# Surrogate-model predictions for materials that may not exist (not calculations)

Calculations on Zr on Y's site in YSc7In24S48 [R3] (in the growth that favours it most) with ML-r²SCAN+rVV10 with HSE06 band edges (remark: further charges may be stable) yield a formation energy with Fermi level in mid gap of -0.43 eV.
Calculations on AlV₈Cr₆Ni₂Mo₅ [#8] with ML-DFT-r2SCAN yield a plasma frequency of 2.73 eV.
Calculations on the (0001) surface of RbPdIO6 [P312] with ML-r²SCAN+rVV10 yield a surface energy of 0.47 J/m².
With ML-r²SCAN+rVV10, we obtain for melt-quenched amorphous Ta–As–Te (17 at.% Ta, 9 at.% As and 74 at.% Te) (remark: a learned potential made the glass) a Young's modulus of 23.4 GPa.